Estimates, from a fitted model

ML-estimated E_g [eV]:
Cs0.92Na0.08PrP2S6: 3.16
monoclinic K3Ti2BiSe11 (Cc): 1.19
Li3CoSbHO5: 2.82
CuGa0.42In0.58Se2: 1.24
Cs2SbAu2Se4: 2.07
Tl2AgBrCl2: 2.80
Nd2Se2O: 2.22
PdSe0.2S1.8: 0.83
Eu2Ge2O7: 3.47
Ba2Ca1.9Co0.1B4O10: 3.95
Li0.96Rb0.04Cl: 9.01
CaMnRuO6 (P312): 0.69
Ba3Pb3(Eu3O7)2: 2.50
ZnFeBr2Cl2: 3.30
Sr2MgSn2S6O: 2.87
CuEuH2LiO2: 1.86